# Neural-network predictions for materials that may not exist (not first-principles results)

formula  symmetry  system  theory  remark  result
Cd4Se3S  Pmn21  Eu on Cd's site, in the growth that favours it most  ML-r²SCAN+rVV10 with HSE06 band edges  further charges may be stable  formation energy with Fermi level in mid gap 1.11 eV
cubic Mg3P2  Ia-3, #206  hydrogen interstitial (H_i), in the growth environment that most promotes this defect  ML-r²SCAN with HSE06 band edges  further charges may be stable  formation energy with Fermi level in mid gap 1.35 eV
trigonal As2BaMg2  P-3m1, #164  aluminum on the magnesium site (AlMg), in the growth environment that most promotes this defect  ML-r²SCAN+rVV10 with HSE06 band edges  further charges may be stable  formation energy with Fermi level in mid gap -0.14 eV
AlN  P63mc  W on Al's site  an ML model of the study of a defect (r²SCAN, against HSE06's band edges, with one trapped carrier's self-interaction removed)  further charges may be stable  defect's formation energy in mid-gap, under the growth that favours it 3.09 eV